Formula, Symmetry, System, Method, Close anti-site pair energy [eV]
Hf2Sc2IrPdAu2, #47, "pair of Pd_Sc and Sc_Pd antisite defects, charge: 0", ML-r²SCAN, 1.05
Nb2Zn2H3F9, #7, "pair of Zn_Nb and Nb_Zn antisite defects, charge: 0", ML-r2SCAN+U, 2.02